These calculated values have been blurred a little, so none is exact

[approximate hybrid DFT (HSE06)] α-aluminium oxide, N_O–Y_Al center (remark: N_O–Y_Al(+4) may not be converged; the host may rearrange around N_O–Y_Al(+3); the host may rearrange around N_O–Y_Al(+4)): E_CBM - E(4+/3+) = 7.44 eV
[approximate hybrid DFT (HSE06)] 2H-MoS2 (P63/mmc), C on S's site next to F on S's site (remark: at or just beyond a band edge in HSE06): E_CBM - E(+/0) = 1.23 eV
[approximate hybrid DFT (HSE06)] wurtzite gallium mononitride, In_Ga–Li_Ga center: E_CBM - E(−/2−) = 1.8 eV
[approximate hybrid DFT (HSE06)] 4H-SiC (P63mc), As on Si's site next to a vacancy of Si (remark: As_Si–v_Si(0) can rearrange into a lower defect; As_Si–v_Si can rearrange into a lower defect): E_CBM - E(0/−) = 1.24 eV